Calculated results with some random noise added

| compound | space group | system | method | remark | result |
|---|---|---|---|---|---|
| bixbyite In₂O₃ | #206 | complex formed by substitutional Sn on the In site and substitutional N on the O site | approximate hybrid DFT (HSE06) | the host may rearrange around N_O–Sn_In(+3) | trap level E_t − E_v (2+/3+) 1.01 eV |
| orthorhombic HfO₂ | #29 | complex formed by a vacant O site and substitutional N on the O site | approximate hybrid DFT (HSE06) | N_O–v_O(+5) may not be converged; a level of N_O–v_O may be missing | trap level E_t − E_v (3+/5+) 1.42 eV |
| w-AlN | - | complex formed by substitutional Hf on the Al site and substitutional Hf on the Al site | approximate hybrid DFT (HSE06) | - | trap level E_t − E_v (2-/1-) 5.35 eV |
| alpha-CaF₂ | - | complex formed by substitutional Y on the Ca site and substitutional La on the Ca site | approximate hybrid DFT (HSE06) | the host may rearrange around La_Ca–Y_Ca(-1); the host may rearrange around La_Ca–Y_Ca(-2); at or just beyond a band edge in HSE06 | trap level E_t − E_v (2-/1-) 9.43 eV |
| α-quartz GeO2 | P3121 | vacancy of Ge next to a vacancy of O | approximate hybrid DFT (HSE06) | the host may rearrange around v_Ge–v_O(-4); v_Ge–v_O(-4) may not be converged; v_Ge–v_O can rearrange into a lower defect | trap level E_t − E_v (4-/2-) 5.56 eV |
| rocksalt MgO | - | complex formed by a vacant Mg site and a vacant Mg site | approximate hybrid DFT (HSE06) | the host may rearrange around v_Mg–v_Mg(+1); a lower state of v_Mg–v_Mg(+1) may be missing; v_Mg–v_Mg(0) can rearrange into a lower defect; the host may rearrange around v_Mg–v_Mg(0) | trap level E_t − E_v (0/1+) 0.25 eV |
| wurtzite GaN | P63mc | Cd on Ga's site next to Mn on Ga's site | approximate hybrid DFT (HSE06) | - | trap level E_t − E_v (1-/0) 1.59 eV |
| α-quartz SiO₂ | #154 | complex formed by substitutional Sn on the Si site and substitutional N on the O site | approximate hybrid DFT (HSE06) | the host may rearrange around N_O–Sn_Si(+2) | trap level E_t − E_v (1+/2+) 0.31 eV |
| 4H-SiC | P63mc | B on Si's site next to Mg on Si's site | approximate hybrid DFT (HSE06) | B_Si–Mg_Si can rearrange into a lower defect | trap level E_t − E_v (2-/1-) 1.09 eV |
| monoclinic ZrO₂ | #14 | complex formed by a vacant O site and substitutional Nb on the Zr site | approximate hybrid DFT (HSE06) | - | trap level E_t − E_v (1-/0) 4.38 eV |
| wurtzite ZnO | - | complex formed by substitutional Sn on the Zn site and substitutional Cu on the Zn site | approximate hybrid DFT (HSE06) | at or just beyond a band edge in HSE06 | trap level E_t − E_v (0/1+) 2.9 eV |